Properties predicted by machine learning for known or invented materials (not simulated directly)

CuInO(AsO4) (space group Pnma) was studied in ML-r2SCAN, where its predicted gap slope with log volume equals -0.5 eV.
Sr3PbO4 (space group I-43m) was studied in ML-r2SCAN, where its predicted gap slope with log volume equals 3.0 eV.
ordered AgGa0.5Al0.5Se2 (space group I-4) was studied in ML-r2SCAN+rVV10, where its predicted gap slope with log volume equals -3.0 eV.
Within ML-r2SCAN+U, CoPdSi2O6 (space group Cmmm) is found to have a predicted gap slope with log volume of 0.3 eV.
Mg2Pd3S8 (space group C2) was studied in ML-r2SCAN, where its predicted gap slope with log volume equals 1.5 eV.
Ba2YVO6 (space group Fm-3m) was studied in ML-r2SCAN+U, where its predicted gap slope with log volume equals -2.4 eV.
Within ML-r2SCAN, Ba2MgSeS6 (space group Fm-3m) is found to have a predicted gap slope with log volume of -0.5 eV.
Within ML-r2SCAN+U, AgZr(SO4)2 (space group C2/m) is found to have a predicted gap slope with log volume of 0.5 eV.